These calculated values have been blurred a little, so none is exact

approximate HSE06 run on monoclinic HfO2 [P2_1/c, #14], C(O)-La(Hf) finished: association energy for C(O)′′ + La(Hf)′ → (C(O)-La(Hf))′′′ (> 0 is attractive) = -0.8 eV